Machine-learning estimates, not calculations

ML-predicted HSE06 predicts that Mn on Hf's site next to Sn on Hf's site in monoclinic HfO2 has a binding energy (positive if they attract) (Mn_Hf(-3) + Sn_Hf(-2) → Mn_Hf–Sn_Hf(-5)) of -1 eV.
estimated HSE06 gives a vacancy of Ga next to interstitial Be in wurtzite GaN a binding energy (positive if they attract) (between neutral defects) of 7.86 eV.
estimated HSE06 gives the Mn interstitial and the Se_S substitutional defect on neighbouring sites in zinc-blende ZnS [F-43m] (remark: shallow levels aren't counted) a transition level below conduction band (0/-1) of 0.14 eV.
surrogate HSE06 predicts that Zr on Zn's site next to a vacancy of O in wurtzite ZnO (remark: shallow levels aren't counted) has a location of ε(+4/+2) above the valence band edge of 0.85 eV.
ML-HSE06 gives a complex of gallium substituting for aluminum and silicon replacing a nitrogen atom in 2H-AlN (remark: shallow levels aren't counted) a ε(0/-1) − E_V of 2.5 eV.
surrogate hybrid DFT (HSE06) predicts that vanadium at an interstitial site next to a substitutional Sc impurity at the Ga site in zinc-blende GaAs [F-43m, cubic] has an association energy (isolated defects minus complex) for Sc_Ga^{×} + vanadium_i^{••} → (Sc_Ga-vanadium_i)^{••} of 0.21 eV.
ML-predicted r2SCAN predicts that F_O + V_O complex [+3] in SiO2 [P3221] (α-quartz) has a diffusion barrier of 3.31 eV.
surrogate HSE06 gives a defect pair of vanadium at an interstitial site and nickel at an interstitial site in c-indium oxide a binding energy (positive if they attract) (Ni_i(0) + vanadium_i(+1) → Ni_i–vanadium_i(+1)) of 0.4 eV.
estimated HSE06 predicts that the C_N-Si_B complex in bulk hexagonal BN (remark: shallow levels aren't counted) has an energy of the -1/-2 transition above the valence band top of 5.05 eV.
ML-HSE06 predicts that a nearest-neighbor pair of a Mn_i interstitial and Au at a C site in 4H-SiC [P63mc] (remark: shallow levels aren't counted) has a -1/-2 thermodynamic level (from VBM) of 2.73 eV.
ML-estimated r2SCAN gives interstitial Cr diffusion in ZrO2 [P21/c] (monoclinic, charge 0) a migration energy of 2.48 eV.
ML-HSE06 gives Hf on Ge's site next to interstitial Cl in α-quartz GeO2 [P3121] (remark: shallow levels aren't counted) a position of the +1/0 level above the VBM of 3.33 eV.
ML-r2SCAN gives As in interstitial configuration in charge state +1 in zinc-blende GaP a migration barrier of 0.62 eV.
ML-estimated HSE06 gives a complex of a B atom occupying a Zr site and substitutional Fe on the Zr sublattice in Hf0.5Zr0.5O2 in hafnia's polar orthorhombic form, with Hf and Zr in alternate (001) planes (remark: shallow levels aren't counted) a transition level above valence band (-4/-5) of 5.47 eV.
ML-estimated HSE06 gives one Ni atom in an interstitial position as a nearest neighbour of the F-on-Si substitution in silicon a binding energy of the complex formed via F_Si(+1) + Ni_i(0) → F_Si–Ni_i(+1) of 0.78 eV.
ML-predicted HSE06 predicts that the Ta_Zr-F_i complex in zircon (ZrSiO4) (remark: shallow levels aren't counted) has a 0/-1 charge-state transition energy above the VBM of 5.33 eV.